Calculated results with some random noise added

[approximate HSE06] zinc-blende InP, Cd atom occupying an In site next to Se substituting for P: binding energy (positive if they attract) (Cd_In(-1) + Se_P(+1) → Cd_In–Se_P(0)) = 0.1 eV
[approximate HSE06] monoclinic Ga2O3, Si on Ga's site next to a vacancy of Ga (remark: Si_Ga–v_Ga(+2) can rearrange into a lower defect; the host may rearrange around Si_Ga–v_Ga(+2); Si_Ga–v_Ga can rearrange into a lower defect; v_Ga(+1) can rearrange into a lower defect; the host may rearrange around v_Ga(+1); v_Ga can rearrange into a lower defect): binding energy (positive if they attract) (Si_Ga(+1) + v_Ga(+1) → Si_Ga–v_Ga(+2)) = -0.4 eV
[approximate HSE06] zinc-blende GaAs, beryllium on the gallium site paired with the gallium vacancy (remark: Be_Ga–v_Ga(0) can rearrange into a lower defect; the host may rearrange around Be_Ga–v_Ga(0); Be_Ga–v_Ga can rearrange into a lower defect; v_Ga can rearrange into a lower defect): binding energy of the neutral pair = 0.17 eV
[approximate HSE06] h-BN [P63/mmc], 1NN complex of the C_B substitutional defect with N substituting for B (remark: some electrons of C_B–N_B(-2) may be the host's own; the host may rearrange around N_B(-1)): binding energy (positive if they attract) (C_B(-1) + N_B(-1) → C_B–N_B(-2)) = 1.4 eV
[approximate HSE06] hexagonal GaN, F_N substitution next to In in place of one Ga atom: pair binding energy at total charge +2 = 0.17 eV
[approximate HSE06] cubic Y2O3 [Ia-3], Al occupying one Y site paired with one Ca atom in place of a host Y atom at nearest-neighbour distance: binding energy of the 0 complex = 0.2 eV
[approximate HSE06] monoclinic ZrO2, Al on Zr's site next to a vacancy of O: binding energy of the complex formed via Al_Zr(-1) + v_O(0) → Al_Zr–v_O(-1) = 0.3 eV
[approximate HSE06] α-Al2O3, O monovacancy adjacent to a single Al vacancy (remark: v_Al can rearrange into a lower defect): charge-conserving binding energy for v_Al(-1) + v_O(+2) → v_Al–v_O(+1) = 3.09 eV